# Estimates from a network trained on simulations for possibly hypothetical materials (not calculations)

- rhombohedral Ca₂LaSiNi₂ in R3m: ML-r2SCAN meta-GGA imaginary part of the interband dielectric function at 3 eV 7.35
- SrC8 in Fddd: ML-r2SCAN meta-GGA imaginary part of the interband dielectric function at 3 eV 1.37
- rhombohedral Zr₃Ti₂Si₆As₄Pd₁₀ in R3: ML-r2SCAN meta-GGA imaginary part of the interband dielectric function at 3 eV 16.0
- monoclinic Ca₃ZnSb in C2/m: ML-r2SCAN+rVV10 imaginary part of the interband dielectric function at 3 eV 7.66
- Ag8In in I4/mmm: ML-r2SCAN meta-GGA imaginary part of the interband dielectric function at 3 eV 3.01
- B16Mo3WAu8 in P-3m1: ML-r2SCAN+rVV10 imaginary part of the interband dielectric function at 3 eV 14.8
- monoclinic Ru₂Mo₉ in C2/m: ML-r2SCAN meta-GGA imaginary part of the interband dielectric function at 3 eV 27.0
- monoclinic Cu₂Se₂S in C2/m: ML-r2SCAN+rVV10 imaginary part of the interband dielectric function at 3 eV 5.71
- tetragonal CaMgIr₆ in P4/mmm: ML-r2SCAN meta-GGA imaginary part of the interband dielectric function at 3 eV 14.0
- cubic RuMnCoGa in F4̄3m: ML-r2SCAN meta-GGA imaginary part of the interband dielectric function at 3 eV 20.7
- monoclinic Ta₂Ru₃Pt₂ in C2/m: ML-r2SCAN meta-GGA imaginary part of the interband dielectric function at 3 eV 26.6
- hexagonal HoBaAl in P6̄2m: ML-r2SCAN meta-GGA imaginary part of the interband dielectric function at 3 eV 9.6
- Sr2Cu3AuAs4 in P-4m2: ML-r2SCAN meta-GGA imaginary part of the interband dielectric function at 3 eV 12.4
- HfNi2Ir in P4/mmm: ML-r2SCAN meta-GGA imaginary part of the interband dielectric function at 3 eV 25.0
- monoclinic Ca₅ScSe₆ in C2/m: ML-r2SCAN+rVV10 imaginary part of the interband dielectric function at 3 eV 0.564
- SrCu2Zn2 in C2/c: ML-r2SCAN meta-GGA imaginary part of the interband dielectric function at 3 eV 5.73